Values estimated by a neural network for known or invented materials:

| crystal | space group | system | functional | remark | result |
|---|---|---|---|---|---|
| YInO₃ (101̄0)/Si₃Ge (112) [diamond structure (110)] heterojunction | - | - | ML-r2SCAN+rVV10 with HSE06 band edges | - | ΔE_c (YInO₃ relative to Si₃Ge) -0.27 eV |
| AuNb₄V₅ | #123 | - | ML-DFT (r2SCAN) | - | average interband dielectric loss factor ε″ over the 800–2500 nm band 59.5 |
| LaVNi₅As₂Ru₂ | #46 | - | ML-DFT (r2SCAN) | - | average interband dielectric loss factor ε″ over the 800–2500 nm band 46.5 |
| Nb₄Hf₂Si₃N₃ | #15 | - | ML-DFT (r2SCAN) | - | density of states at the Fermi level 0.367 per eV per atom |
| Sn₇Mn₂Mg₃P₃O₂₇ | #4 | - | ML-hybrid DFT (HSE06) | - | predicted SOC-corrected band gap 2.35 eV |
| GaInCuAgTe₄ | #82 | nitrogen in an interstitial position (Nᵢ) | ML-r2SCAN+rVV10, against HSE06's band edges | - | depth of the deepest CTL from the closest band edge 0.339 eV |
| FeMgLaGeO₆ | #7 | - | ML-r2SCAN+U | - | predicted change in the smallest direct energy gap per unit volumetric strain 0.33 eV |
| ErGa₃B₄O₁₂ | #155 | - | ML-DFT (r2SCAN) | - | hole density-of-states effective mass 9.3 m_0 |
| YBi₆Se₈ | #225 | - | ML-r2SCAN+rVV10 | - | CIELAB lightness L* 73.4 |
| RuRhMg₂Y₆ | #59 | - | ML-DFT (r2SCAN) | - | interband contribution to ε_2 at 3 eV 10.8 |
| Ge₁₀H₁₂I₆O | #15 | - | ML-DFT (r2SCAN) | - | r2SCAN gap without SOC 1.95 eV |
| CaBa₂P₂ | #63 | - | ML-r2SCAN+rVV10 shifted to the HSE06 gap | - | direct optical absorption coefficient α at λ = 589 nm 3.7 per μm |
| I4/mmm MoSi2(101) on P63mc InN(10-10) | - | - | ML-r2SCAN+rVV10 with HSE06 band edges | this method failed a lab check | p-type SBH 1.42 eV |
| YNiAl3 | P-6m2 | - | ML-DFT (r2SCAN) | - | real part of the relative permittivity at 633 nm 2.6 |
| Al₃As₄P₂Pd₆ | #46 | - | ML-DFT (r2SCAN) | - | interband contribution to ε_2 at 1.25 eV 22.7 |
| Au₂Ni₃Ca₈ | #65 | - | ML-DFT (r2SCAN) | - | density of states at the Fermi level 0.529 per eV per atom |